Estimates, from a fitted model

ML-estimated band gap [electron volts]:
MgP2Au2S6: 2.19
LiLaO2: 5.34
KCsCr2O7: 2.31
P0.2As1.8Os: 0.85
CsCeMgS3 (#63): 2.71
Sr2VClO3: 1.49
RbBr0.75Cl0.25: 7.15
Se0.92O0.08: 1.91
KLiO: 4.05
Ge0.95Mg0.05 (#227): 0.63
Ni0.04Sn0.96Br2: 2.87
AgSnAsS4: 1.83
K2Sn(PtS3)2: 1.71
Dy2Cr3CdNi3S16: 0.73
Ga0.9Al0.1P: 2.28
Al3Rb3S20Si7: 3.96
IrSeO5: 1.75
La0.9B0.1PdSbO6: 2.08
Rb0.08Cs1.92InAgBr6: 2.37
Lu2Se5O13: 4.51
Hg2BiO2Br3: 2.65
CsZr1.15W0.85O6: 3.59
Ba2Mg0.2Be0.8MoO6: 2.70
K2Mn2Al4Se6O3: 3.17